Surrogate-model predictions

At the ML-predicted HSE06 level, Sr on Ga's site next to interstitial vanadium (V, which isn't a vacancy) in beta-Ga2O3 (C2/m) shows an Eb (positive if bound) for neutral pair from neutral constituents of 3.73 eV. At the ML-estimated HSE06 level, a complex of substitutional S on the O sublattice and a vacancy on the Mg site in rock-salt MgO shows a binding energy with pair and constituents neutral of 3.45 eV.